Values estimated by a neural network for real and hypothetical materials:

Crystal	Space group	Case	Theory	Remark	Result
a-SiO2/a-HfO2 interface with Lu–Y oxide interlayer (cation ratio 50:50)	-	-	ML-r2SCAN	a learned potential made the glass; this method failed a lab check; the HfO2 is largely crystalline	Vt shift -0.312 V
amorphous Mo73Hf27 oxide	-	-	ML-r²SCAN+rVV10	a learned potential made the glass	mass density (ρ) 5.50 g/cm3
rhombohedral Pt3Te4(0001) on orthorhombic BaZnOS(010)	-	-	ML-r²SCAN+rVV10	this method failed a lab check	ideal work of separation (W_sep) 0.37 J/m^2
Ni13Pr4C4	Cmmm	-	ML-r2SCAN	-	bulk modulus B0 153 GPa
amorphous Zr53Y47 oxide	-	-	ML-r²SCAN+rVV10	a learned potential made the glass	mass density (ρ) 5.36 g/cm3
C49 ZrSi2(010) on tetragonal Pd4Se(001)	-	-	ML-r²SCAN+rVV10	this method failed a lab check	ideal work of separation (W_sep) 4.57 J/m^2
PbSnSc18Se17	C2/m	-	ML-r²SCAN+rVV10	-	ωp 3.41 eV
SrGa2O7Al2	R-3c	neutral vacant O site, O-rich	ML-r²SCAN+rVV10	-	energy of formation 4.50 eV